These calculated values have been blurred a little, so none is exact.

For the Li₃PO₄(010)/Pb(111) interface (remark: this method failed a lab check: a work of adhesion's change between two substrates), the interface separation energy expected from approximate r²SCAN+rVV10 is 0.6 J/m^2.
As for the Si₀.₅Ge₀.₅/amorphous Ti₀.₅₀(Si,Ge)0.50 interface (sample 12) with P in place of Si at site 2 of layer 2 (neighboring atoms: 2 Ge and 2 Si), the ΔΦBn with approximate r²SCAN (Ansatz, on VASP's structure, k points: 4) comes out at -0.63 eV.
System: a Ge_La-Ge_La pair in hexagonal lanthanum(III) oxide (P-3m1, #164); functional: approximate HSE06; metastable trap depth Ec − Et (+/0): 3.32 eV.
Within the approximate r²SCAN+rVV10 approximation, the work of separation per unit area for P4/mmm TiAl(001) on I-42m Cu2ZnSiTe4(001) (remark: this method failed a lab check: work of separation) takes the value 2.70 J/m^2.
For a Ge_Si-V_O pair in alpha-quartz silicon dioxide, the E_bind for (Ge_Si–V_O)⁻ formed from Ge_Si⁻ + V_O⁰ (> 0 is attractive) expected from approximate HSE06 is about 1.4 eV.
What does approximate r²SCAN with HSE06 band edges give for the EF − Ev at the interface of the interface between Sc₅Si₃ and Si(111), with P segregated at the interface (remark: this method failed its lab check)? about -0.2 eV.
Method: approximate r2SCAN; property: unrelaxed work of adhesion; structure: the Ni₃Y/SiO₂ interface (remark: a learned potential made the glass); value: 1.3 J/m^2.
Approximate r2SCAN | interstitial zirconium diffusion in rutile germanium oxide (+4 charge state) (remark: In r2SCAN a form with the displaced host atom further from the guest, or the host further rearranged, lies up to 0.6 eV below the lowest compact form) | migration energy (Em) for three-dimensional transport | 2.2 eV
For the interface between Sc₅Si₃ and Si(110), with Ga segregated at the interface (remark: this method failed its lab check), the Ec − EF at the interface at the approximate r²SCAN with HSE06 band edges level of theory is about 0.53 eV.
The approximate HSE06 + spin-orbit coupling conduction band offset Ec(second layer) − Ec(first layer) for GaAs/In0.375Al0.3125Ga0.3125P on GaAs(001) is 0.16 eV.
With approximate r2SCAN, the energy of the highest-lying transition state in which the impurity atom moves for diffusion of the Te_Si-V_Si complex in 3C-silicon carbide (neutral) (remark: r2SCAN's barrier changed by +0.47 eV from the smaller supercell to the larger, so it may not be converged in the cell's size; The program warned of excitonic_instability at the lowest form or on the highest hop, so an electronic state may not be the lowest; At the highest saddle the closed shell isn't the lowest electronic state) is 4.1 eV.
